La2Ta4W4C3 (P-6m2) by ML-r2SCAN meta-GGA -> phonon-limited resistivity at 300 K 37.0 μΩ cm
W(110) on a Sr-terminated SrSnO<sub>3</sub>(010) (orthorhombic perovskite type) substrate by ML-r2SCAN+rVV10 (remark: this method failed a lab check) -> work of separation 1.22 J/m²
Ag<sub>2</sub>Ca<sub>3</sub>Br<sub>8</sub> (C2/m) by ML-HSE06 hybrid DFT -> estimated band gap 4.53 eV
Ca<sub>2</sub>Be<sub>2</sub>TeSeF<sub>4</sub> (P2<sub>1</sub>), Te<sub>F</sub> defect by ML-DD-RSH-CAM (remark: further charges may be stable) -> transition level above valence band (0/-1) 1.93 eV